Estimated by a model fitted to DFT

formula & space group & case & functional & remark & transition level above valence band (-6/-8) [eV] \\
\hline
HfO2 & Pca21 & C on O's site next to W on Hf's site & surrogate HSE06 & shallow levels aren't counted & 6.02 \\